ML-r2SCAN predicts that the Ti-Nb-V compound TiNbV4 (F-43m, cubic) has a Fermi-level spin polarization of -33 %. ML-r2SCAN gives Hf3Ta2Fe2Cu2Pt7 (Cmm2, orthorhombic) a DOS at E_F with SOC of 0.41 per eV per atom. ML-r2SCAN+rVV10 with HSE06 band edges predicts that Ga on In's site in InGa2Sb3 (Cmc21) (in the growth that favours it most) (remark: further charges may be stable) has a defect formation energy at the valence band maximum (q = +2) of 1.3 eV. ML-DD-RSH-CAM predicts that an O vacancy (V_O) in radium molybdenum oxide (RaMoO4) (P21/c, monoclinic) (remark: further charges may be stable) has a donor ionization energy (0/+) of 2.3 eV. ML-HSE06+SOC gives AlAs/GaP1−xSbx (x = 0.4375), (110) orientation, at the in-plane lattice constant of GaSb a predicted energy gap of AlAs of 1.0 eV. ML-r2SCAN+rVV10 and r2SCAN predicts that BaSrTiCu2Sb4 (P-1, triclinic) has a combined IR intensity of all vibrational modes of 1689 km/mol. ML-r2SCAN predicts that Hf2N2S (Immm, orthorhombic) (at a temperature of 300 K) has a median phonon scattering time for heat-carrying modes of 23 ps. ML-r2SCAN gives the Ca-Pd-Ga compound Ca3Pd2Ga4 (C2/m, monoclinic) an interband part of Im ε(ω) at a photon energy of 1.5 eV of 22. ML-r2SCAN gives Mg2Pd10Pt2Au3 (P-1) a ħω_p (max) of 3.8 eV. an ML model of an independent-particle absorption spectrum (r2SCAN+rVV10, shifted to HSE06's gap) predicts that Ba2TaVBiSe5S6 (C2/m, monoclinic) has a birefringence (λ = 589 nm) of 0.5. ML-r2SCAN+U gives Na2Fe(SeO4)F3 (Pbcn, orthorhombic) an elastic constant C12 of 31 GPa. ML-HSE06 predicts that lithium nickel chloride (LiNiCl3) (P63/mmc, hexagonal) has a refractive index of 1.8. ML-r2SCAN gives a neutral Mn vacancy (V_Mn) in W2Mn5SiB2 (P4/mbm, tetragonal) (in the manganese-rich limit) a change in total magnetization of -0.5 μ_B. ML-r2SCAN+rVV10 predicts that Nb2GaC(0001)/Cu3Al(021) has a work function difference (Nb2GaC minus Cu3Al) of 0.0 eV. ML-r2SCAN+rVV10 predicts that K3AgS2 (R-3c) has an electron effective mass for density of states calculations of 0.5 m0. ML-r2SCAN+rVV10 shifted to the HSE06 gap gives C18H8N4O2 (C2/m, monoclinic) a birefringence (λ = 589 nm) of 1.0. ML-r2SCAN predicts that MgGe6Zn5 (R-3m, rhombohedral) has a wavelength of the dip in reflectivity of 532 nm. ML-r2SCAN and r2SCAN+rVV10 gives Sr3GeP2S7 (C2/m, monoclinic) an electronic polarizability of 47 Å³ per formula unit. ML-HSE06 gives NiRhTeO6 (P42nm, tetragonal) a below-gap reflectance of 0.20. ML-r2SCAN gives the Ti-Mo compound TiMo (Pm-3m, cubic) an electronic DOS g(E_F) of 1.4 per eV per atom. ML-r2SCAN+rVV10 with HSE06 band edges gives Nb4AlC3(0001) on top of BaCu2O2(100) (remark: this method failed a lab check) a Schottky barrier height for holes of 2.0 eV. ML-HSE06 gives the (010) facet of cobalt zinc telluride (CoZn2Te3) (Cc, monoclinic) (from the bulk band edges) an electron affinity of 3.7 eV. ML-r2SCAN predicts that Cu2GeSn4 (R-3m, rhombohedral) has a Q_LSP (−ε′/ε″) at 633 nm of 1.0. ML-r2SCAN gives Mg2V13Te2C6S12 (Cm) an elastic constant C12 of 36 GPa. ML-r2SCAN gives BaMo2TeS9 (P21, monoclinic) a θ_D (from mean phonon frequency) of 424 K. ML-r2SCAN predicts that Na2HoGaSi8Pd9 (P-62m, hexagonal) has an optical reflectivity R at 633 nm of 53 %. ML-r2SCAN gives lanthanum nickel zirconium oxide (La2NiZrO6) (R-3, rhombohedral) an electron polaron binding energy of 289 meV. ML-HSE06 predicts that rubidium bismuth magnesium selenide (RbBiMgSe3) (P21/m, monoclinic) has a predicted minimum direct band gap of 2.5 eV. ML-r2SCAN gives a neutral P vacancy (V_P) in Hf6P2S (C2/m, monoclinic) a change in net spin moment caused by a single vacancy of 0.00 μ_B. ML-r2SCAN predicts that the W-Pt-Ga compound WPt9Ga2 (P4/mmm, tetragonal) has an atomic volume of 15 Å3/atom. ML-r2SCAN gives Y2Pt4Ag3As (R-3m) an interband part of Im ε(ω) at a photon energy of 0.75 eV of 48. ML-r2SCAN predicts that titanium rhodium germanide (TiRh6Ge) (P4/mmm, tetragonal) (remark: probably metallic, and in good metals electrons carry most of the heat) has a minimal lattice thermal conductivity (k_min) of 1.2 W m-1 K-1.